Machine-learning estimates for materials that may not exist (not calculations):

compound & functional & unrelaxed separation energy per unit area [J m⁻²] \\
\hline
monolayer antimonene supported on IrO2(110) & ML-r2SCAN+rVV10 & 2.4 \\
monolayer ZrS3 on CuZn(110) & ML-r2SCAN+rVV10 & 0.7 \\
monolayer MoSe2 supported on Ir(111) & ML-r2SCAN+rVV10 & 1.2 \\
monolayer TiS3 on Al(111) & ML-r2SCAN+rVV10 & 1.4 \\
monolayer PdSe2 on TiC(100) & ML-r2SCAN+rVV10 & 1.0 \\
monolayer ZrS3 supported on ZrSiTe & ML-r2SCAN+rVV10 & 0.3 \\
monolayer HfSe2 supported on ZrTe2 & ML-r2SCAN+rVV10 & 0.2 \\
monolayer MoS2 on VN(100) & ML-r2SCAN+rVV10 & 0.7 \\
monolayer ZrS3 on Ir(100) & ML-r2SCAN+rVV10 & 3.2 \\
monolayer PdSe2 supported on Rh(100) & ML-r2SCAN+rVV10 & 3.1 \\
monolayer PtTe2 supported on Pb(111) & ML-r2SCAN+rVV10 & 0.5 \\
monolayer SnS supported on Cd(0001) & ML-r2SCAN+rVV10 & 0.5 \\
monolayer HfSe2 supported on Pd(111) & ML-r2SCAN+rVV10 & 1.2 \\
monolayer HfS2 supported on HfTe2 & ML-r2SCAN+rVV10 & 0.2 \\
monolayer α-In2Se3 (octahedral In down) supported on Au(111) & ML-r2SCAN+rVV10 & 0.7 \\
monolayer PtTe2 supported on Cd(0001) & ML-r2SCAN+rVV10 & 0.6 \\
monolayer GeSe supported on Cu(110) & ML-r2SCAN+rVV10 & 1.8 \\
monolayer InSe supported on Mo(100) & ML-r2SCAN+rVV10 & 4.8 \\
monolayer GaSe supported on Ag(100) & ML-r2SCAN+rVV10 & 0.5 \\
monolayer antimonene supported on Fe(100) & ML-r2SCAN+rVV10 & 2.7 \\
monolayer α-In2Se3 (octahedral In down) supported on Sn(100) & ML-r2SCAN+rVV10 & 0.5 \\
monolayer arsenene on Tl(10-10) & ML-r2SCAN+rVV10 & 0.4 \\
monolayer ZrS2 on ZrSiS & ML-r2SCAN+rVV10 & 0.3 \\
monolayer HfSe2 supported on Al(111) & ML-r2SCAN+rVV10 & 0.5 \\
monolayer h-BN supported on Fe(110) & ML-r2SCAN+rVV10 & 1.2 \\
monolayer WS2 on Ir(110) & ML-r2SCAN+rVV10 & 1.8 \\
monolayer SnS2 supported on ZrN(100) & ML-r2SCAN+rVV10 & 3.0 \\
monolayer WSSe (S side down) supported on NiSi2(111) & ML-r2SCAN+rVV10 & 0.4 \\
monolayer GaS on Zn(10-10) & ML-r2SCAN+rVV10 & 0.3 \\
monolayer MoSe2 supported on Ag(100) & ML-r2SCAN+rVV10 & 0.8 \\
monolayer GaTe supported on NbSe2 & ML-r2SCAN+rVV10 & 0.3 \\
monolayer PtS2 supported on Pt3Sn(111) & ML-r2SCAN+rVV10 & 1.2 \\